Approximate values from a learned model.

Compound	Space group	Theory	Vibrational free energy (200 K) [meV/atom]
Ca2B3SN3O13	Pccm, No. 49	ML-r2SCAN+rVV10	105.8
Li8BrO8F7	R-3c, No. 167	ML-r2SCAN+U	53.9